The numbers that follow are not calculations or measurements: all are machine-learned estimates of what the specified method would give. Some random noise has been added.

The table lists the ML-estimated HSE06 binding energy (neutral pair relative to its separate neutral parts, positive if bound) for one Cl atom in an interstitial position next to Ni substituting for Zn in ZnTe (F-43m) as 2.49 eV.
The table lists the ML-estimated HSE06 association energy (energy released on pairing, with all species neutral) for a complex of Mg occupying one Ga site and As on the O sublattice at nearest-neighbour separation in β-Ga2O3 as about 0.9 eV.
In this work, the pairwise binding energy for the Te_O substitutional defect directly beside Cr on the Si sublattice in Si2N2O (remark: all defects neutral) at the ML-estimated HSE06 level is about 1.7 eV.
With ML-estimated HSE06, the binding energy (drop in energy from two distant neutral defects to one neutral pair) for a defect pair in θ-Al2O3 with the Ag_i defect next to an interstitial C atom is 3.44 eV.
In this work, the binding energy for the Te-on-O substitution directly beside the Mn_Ge substitutional defect in quartz-type GeO2 (remark: all defects neutral) at the ML-estimated HSE06 level is 1.20 eV.
The neutral complex binding energy obtained with ML-estimated HSE06 for MgO with a vacancy on the O sublattice sitting right next to Cd on the Mg sublattice is 1.77 eV.
The entry for a single Cu interstitial adjacent to the C_As substitutional defect in AlAs (F-43m) records the ML-estimated HSE06 pairing energy (isolated neutral defects minus neutral pair, positive if bound) as about 1.87 eV.
For the Au_i defect directly beside an interstitial O atom in fluorite CeO2, ML-estimated HSE06 gives the neutral complex binding energy as 1.1 eV.
For a system consisting of interstitial Cr and Y substituting for Ce side by side in CeO2, the ML-estimated HSE06 neutral-pair binding energy (positive when the pair is more stable than its separate neutral parts) is 1.0 eV.
